ML estimates for materials that may not exist:

Q: What does ML-DFT (r2SCAN) give for tetragonal Ni2Cu3 in I4/mmm?
A: The μ0M is 0.14 T.

Task: estimate the ML-hybrid DFT (HSE06) result for Ca8Mn8WSi7O32 in Cm.
Answer: ρ 3.9 g/cm^3

Task: estimate the ML-DFT (r2SCAN) result for orthorhombic Y2AsIn in Amm2.
Answer: interband part of Im ε(ω) at a photon energy of 1 eV 14

Q: What does ML-DFT (r2SCAN) give for tetragonal Al7Cu7Ir21Rh in P4/mmm?
A: The lightness in the CIE L*a*b* color space is 84.

Task: estimate the ML-HSE06 + SOC result for the GaAs1−xPx (x = 0.5625)/ZnS1−xTex (x = 0.3125) heterojunction, pseudomorphic on In0.375Ga0.625As(001).
Answer: predicted band gap of ZnS0.6875Te0.3125 1.8 eV

Q: What does ML-r2SCAN, against HSE06's band edges give for the point defect Mn_{P} in monoclinic BeP2 in C2/c?
A: The depth of the deepest CTL from the closest band edge is 0.6 eV.

Task: estimate the ML-DFT (r2SCAN) result for rhombohedral Sr3TiSn2O9 in R3.
Answer: vm 4.2 km/s

Task: estimate the ML-DFT (r2SCAN) result for monoclinic Ba3CuAg in C2/m.
Answer: bulk modulus (K) 14 GPa